Machine-learning estimates, not calculations

trigonal IrGe4(10-11)/CsCl-type TiRe(100) junction
functional: ML-predicted r2SCAN+rVV10
work of separation W_sep: 4.3 J m-2

tetragonal CuAl2(101)/MAX-phase V2GaC(0001) junction
functional: ML-predicted r2SCAN+rVV10
work of separation W_sep: 4 J m-2

cubic ZrMo2(111)/L12 NbRh3(111) junction
functional: ML-predicted r2SCAN+rVV10
work of separation W_sep: 5.5 J m-2

Im-3m K(100) on F-43m BeSe(110)
functional: ML-predicted r2SCAN+rVV10
remark: this method failed a lab check: work of separation
work of separation W_sep: 0.6 J m-2

CsCl-type ErMg(111)/trigonal TiSe2(0001) junction
functional: ML-predicted r2SCAN+rVV10
work of separation W_sep: 2.5 J m-2

rhombohedral CsICl2(01-12)/hexagonal GaN(0001)A junction
functional: ML-predicted r2SCAN+rVV10
work of separation W_sep: 1 J m-2

P42/mnm RuO2(110) on P-4m2 InGaSb2(112) [zincblende (110)]
functional: ML-predicted r2SCAN+rVV10
remark: this method failed a lab check: work of separation
work of separation W_sep: 1.4 J m-2

orthorhombic Y3Ge4(001)/tetragonal CdSiAs2(110) junction
functional: ML-predicted r2SCAN+rVV10
remark: this method failed a lab check: work of separation
work of separation W_sep: 1.5 J m-2

cubic FeRh(100)/orthorhombic SiS2(110) junction
functional: ML-predicted r2SCAN+rVV10
remark: this method failed a lab check: work of separation
work of separation W_sep: 1.1 J m-2

Pnma SrTa2O6(001) on Pnma YAlO3(001)
functional: ML-predicted r2SCAN+rVV10
work of separation W_sep: 1.7 J m-2

tetragonal TaO2(100)/α-Th(100) junction
functional: ML-predicted r2SCAN+rVV10
work of separation W_sep: 1.9 J m-2

cubic LaSb(100)/tetragonal Hf2Si(001) junction
functional: ML-predicted r2SCAN+rVV10
work of separation W_sep: 2.2 J m-2

hexagonal Nb5N6(0001)/trigonal Mg3Sb2(0001) junction
functional: ML-predicted r2SCAN+rVV10
remark: this method failed a lab check: work of separation
work of separation W_sep: 2 J m-2

I4122 CdAs2(110) on R3c LiTaO3(11-20)
functional: ML-predicted r2SCAN+rVV10
work of separation W_sep: 0.6 J m-2

α-Al(100)/hexagonal BeO(11-20) junction
functional: ML-predicted r2SCAN+rVV10
remark: this method failed a lab check: work of separation
work of separation W_sep: 0.5 J m-2

hexagonal Tc(10-10)/orthorhombic MgB4(101) junction
functional: ML-predicted r2SCAN+rVV10
remark: this method failed a lab check: work of separation
work of separation W_sep: 3.2 J m-2

Co(0001) on Ta-ended TaN(10−12) (tungsten carbide structure)
functional: ML-predicted r2SCAN+rVV10
remark: this method has passed no lab check, and failed one on pairs that react
work of separation W_sep: 4.3 J m-2

bcc Cs(110)/orthorhombic YGe(001) junction
functional: ML-predicted r2SCAN+rVV10
work of separation W_sep: 0.6 J m-2

orthorhombic AuSn4(001)/cubic ScPt(110) junction
functional: ML-predicted r2SCAN+rVV10
work of separation W_sep: 1.7 J m-2

polar orthorhombic ZrO2(100)/tetragonal Ba2HfS4(001) junction
functional: ML-predicted r2SCAN+rVV10
work of separation W_sep: 1 J m-2

pyrochlore Bi2Ru2O7(110)/tetragonal Nb5Ge3(110) junction
functional: ML-predicted r2SCAN+rVV10
work of separation W_sep: 4.2 J m-2

rhombohedral CuFeO2(01-12)/stannite-type Cu2CdSnTe4(001) junction
functional: ML-predicted r2SCAN+rVV10
work of separation W_sep: 0.7 J m-2

wurtz-stannite Cu2MgSiSe4(010)/orthorhombic MgGeN2(100) junction
functional: ML-predicted r2SCAN+rVV10
work of separation W_sep: 0.9 J m-2

orthorhombic TlF3(010)/trigonal Sm2O2S(01-11) junction
functional: ML-predicted r2SCAN+rVV10
work of separation W_sep: 1.8 J m-2

orthorhombic V2B3(010)/face-centered cubic Pt(100) junction
functional: ML-predicted r2SCAN+rVV10
work of separation W_sep: 5.3 J m-2

Pm-3m TiTc(100) on Pm-3m K3AuO(110)
functional: ML-predicted r2SCAN+rVV10
remark: this method failed a lab check: work of separation
work of separation W_sep: 1.4 J m-2

TiSi2(001) [Fddd]/trigonal SnS2(0001) junction
functional: ML-predicted r2SCAN+rVV10
remark: this method failed a lab check: work of separation
work of separation W_sep: 1.8 J m-2

cubic LaSn3(110)/β-MoTe2(001) junction
functional: ML-predicted r2SCAN+rVV10
work of separation W_sep: 0.7 J m-2

CaF2-type NiSi2(111)/rutile-type IrO2(100) junction
functional: ML-predicted r2SCAN+rVV10
work of separation W_sep: 3.4 J m-2

P-6m2 ZrTe(10-10) on Cmce Ba2PdF6(100)
functional: ML-predicted r2SCAN+rVV10
remark: this method failed a lab check: work of separation
work of separation W_sep: 0.7 J m-2

cubic LaS(100)/CsCl-type VTc(100) junction
functional: ML-predicted r2SCAN+rVV10
work of separation W_sep: 2.5 J m-2

cubic BaMoO3(110)/cubic MgAu(110) junction
functional: ML-predicted r2SCAN+rVV10
work of separation W_sep: 1.5 J m-2